amorphous In68Ge22Ag10 oxide
functional: ML-DFT (r2SCAN)
remark: a learned potential made the glass
static relative permittivity: 14.8

MnFe28Rh7 (I4/mmm)
functional: ML-DFT (r2SCAN)
bulk modulus K: 189 GPa

GaAsSb (37.5% Sb)/In0.1875Al0.5Ga0.3125As0.25Sb0.75, strained to GaAs (001)
functional: ML-HSE06 + spin-orbit coupling
remark: this method failed a lab check
valence band discontinuity ΔE_v (positive if higher in GaAs0.625Sb0.375): -0.23 eV

Y2CuSi3(010) surface (Imm2, no. 44)
functional: ML-DFT (r2SCAN)
workfunction: 3.69 eV

Ni(111) on BiOCl(001) (matlockite structure)
functional: ML-r²SCAN+rVV10 with HSE06 band edges
barrier height Φ_Bn: -0.09 eV

Gd2Cr3O12(100) surface (P-421m, no. 113), from the bulk band edges
functional: ML-DFT (r2SCAN)
ionization potential (IP): 8.43 eV

potassium tellurite (K2TeO3) (P-3, no. 147), oxygen vacancy (V_O)
functional: ML-DD-RSH-CAM
remark: further charges may be stable
E(0/-) - E_VBM: 6.01 eV

HfP2Se6 (R3, no. 146)
functional: ML-DFT (r2SCAN)
estimated bandgap: 2.04 eV

glassy Ag0.12Si0.11Se0.46S0.31
functional: ML-r²SCAN with HSE06's shift
remark: a learned potential made the glass; this method failed a lab check
estimated Tauc gap: 1.10 eV

a-HfO2 covered by V3Tc
functional: ML-DFT (r2SCAN)
remark: a learned potential made the glass; this method failed a lab check
eWF: 3.84 eV

BaSc6Ir3ClO14 (Pna21, no. 33)
functional: ML-r²SCANh
remark: without LO-TO splitting
highest Γ-point phonon frequency: 751 cm-1

KPbLaBr6 (P-31c)
functional: ML-r²SCAN+rVV10
effective mass of a hole (m*_h): 7.7 m_0

Au2AgIn (Pmmn, no. 59)
functional: ML-DFT (r2SCAN)
electron-phonon resistivity at 300 K: 7.6 μΩ·cm

La3AgSiS7 (P63, no. 173), zirconium on the lanthanum site (Zr_La)
functional: ML-r²SCAN with HSE06 band edges
remark: further charges may be stable
E(+/0) - E_VBM: 2.12 eV

a-ZrO2 covered by ZrGa
functional: ML-DFT (r2SCAN)
remark: a learned potential made the glass; this method failed a lab check
eWF: 3.80 eV

glassy Zr0.75Nb0.25O2.12
functional: ML-r²SCAN+rVV10
remark: a learned potential made the glass
Young modulus: 125 GPa

NbIr3 on SiGe(001)
functional: ML-DFT (r2SCAN)
γ_int: 0.42 J m⁻²

Na6Ni3MnSb2O12 (P2, no. 3)
functional: ML-r²SCAN+U
elastic shear modulus: 66 GPa

Cu4Se5S (Pmmn, no. 59)
functional: ML-DFT (r2SCAN)
formation energy: -0.11 eV atom⁻¹

Mo5O14 (Cmmm, no. 65)
functional: ML-DFT (r2SCAN)
elastic shear modulus: 92 GPa

NiGe on top of AlGaN2(0001)
functional: ML-DFT (r2SCAN)
γ_int: 1.70 J m⁻²

Mg5Hg24GeSe30 (C2, no. 5)
functional: ML-HSEsol
formation energy: -0.43 eV atom⁻¹

amorphous Si55Ca23Na14Y8 oxide
functional: ML-r²SCAN+rVV10
remark: a learned potential made the glass
formation energy E_f: -3.11 eV atom⁻¹

SiO2(001) (P41212) covered by HfC(100)
functional: ML-r²SCAN+rVV10
remark: this method failed a lab check
separation work: 1.82 J m⁻²